Surrogate-model predictions

{"formula": "tetragonal ZrO2(001) on a rhombohedral TlBiS2(01-12) substrate", "xc": "surrogate r²SCAN+rVV10", "work of separation [J/m²]": 0.6}
{"formula": "cubic V3Si(110) on a 1T'-MoTe2(001) substrate", "xc": "surrogate r²SCAN+rVV10", "work of separation [J/m²]": 2.2}